# Surrogate-model predictions for materials that may not exist (not simulated directly)

With ML-r2SCAN meta-GGA, we obtain for FeIn/a-SiO2 (remark: a learned potential made the glass) an ideal work of separation with unrelaxed surfaces of 0.04 J m-2. Calculations on Ta3Re/a-HfO2 with ML-r2SCAN meta-GGA (remark: a learned potential made the glass) yield an ideal work of separation with unrelaxed surfaces of 3.41 J m-2. Calculations on MoSb/a-SiO2 with ML-r2SCAN meta-GGA (remark: a learned potential made the glass) yield an ideal work of separation with unrelaxed surfaces of 0.04 J m-2. Calculations on Mg3Ba/a-ZrO2 with ML-r2SCAN meta-GGA (remark: a learned potential made the glass) yield an ideal work of separation with unrelaxed surfaces of 2.13 J m-2. Calculations on V3Ti/a-ZrO2 with ML-r2SCAN meta-GGA (remark: a learned potential made the glass) yield an ideal work of separation with unrelaxed surfaces of 4.22 J m-2. With ML-r2SCAN meta-GGA, we obtain for BaPb on amorphous HfO2 (remark: a learned potential made the glass) an ideal work of separation with unrelaxed surfaces of 1.86 J m-2. Calculations on crystalline WZr/a-Al2O3 with ML-r2SCAN meta-GGA (remark: a learned potential made the glass) yield an ideal work of separation with unrelaxed surfaces of 3.75 J m-2. Calculations on CoW/a-HfO2 with ML-r2SCAN meta-GGA (remark: a learned potential made the glass) yield an ideal work of separation with unrelaxed surfaces of 2.80 J m-2.